Q: What does ML-r2SCAN+rVV10 give for the (111) surface of VMo2B2 (Cmmm)?
A: The surface energy per unit area is 3.43 J/m2.

Task: estimate the ML-r2SCAN+rVV10 result for the (2-21) face of ordered AlSe0.5S2.5 (P1, No. 1).
Answer: surface energy per unit area 0.29 J/m2

Q: What does ML-r²SCAN give for the (10-10) face of IrAsO3 (P63/m, No. 176)?
A: The surface energy per unit area is 0.42 J/m2.

Task: estimate the ML-r²SCAN result for the (10-17) face of YMgPb (R-3m, No. 166).
Answer: surface energy per unit area 0.82 J/m2